Formula & Functional & Remark & Result \\
\hline
interface of Al$_{x}$Ga$_{1-x}$As (x = 0.0625) with Ge grown on Si$_{0.5}$Ge$_{0.5}$(110) & ML-HSE06 + spin-orbit coupling & this method failed a lab check & VBO (Al$_{0.0625}$Ga$_{0.9375}$As relative to Ge) -0.64 eV \\
Al0.5625Ga0.4375As/Hg0.5Zn0.5S0.75Se0.25 on GaAs(110) & ML-HSE06 + spin-orbit coupling & this method failed a lab check & VBO (Al$_{0.5625}$Ga$_{0.4375}$As relative to Hg$_{0.5}$Zn$_{0.5}$S$_{0.75}$Se$_{0.25}$) 0.58 eV \\
interface of MgSe with Si$_{1-x}$Ge$_{x}$ (x = 0.375) grown on Si$_{0.5625}$Ge$_{0.4375}$(110) & ML-HSE06 + spin-orbit coupling & this method failed a lab check & VBO (MgSe relative to Si$_{0.625}$Ge$_{0.375}$) -1.79 eV \\
GaAs0.625Sb0.375/In0.1875Al0.8125As on GaAs(001) & ML-HSE06 + spin-orbit coupling & this method failed a lab check & VBO (GaAs$_{0.625}$Sb$_{0.375}$ relative to In$_{0.1875}$Al$_{0.8125}$As) 0.95 eV \\